Machine-learning estimates, not calculations

| crystal | symmetry | system | functional | remark | result |
|---|---|---|---|---|---|
| 4H-SiC | P63mc | Co atom occupying a Si site beside B at a Si site | estimated HSE06 | shallow levels aren't counted | transition level above valence band (-2/-3) 2.38 eV |
| polar orthorhombic HfO2 | - | nearest-neighbour configuration of a single Hf atom replacing O and an extra Li atom between lattice sites | surrogate HSE06 | - | binding energy evaluated at the host's own trapped hole's level -0.64 eV |